In(101)/TiO2-terminated BaTiO3(001) (cubic perovskite structure) interface / ML-r2SCAN+rVV10 with HSE06 band edges / electron Schottky barrier: -0.09 eV
monoclinic Hf3C2O2 (C2/m) / ML-r2SCAN meta-GGA / predicted band gap Eg: 0.03 eV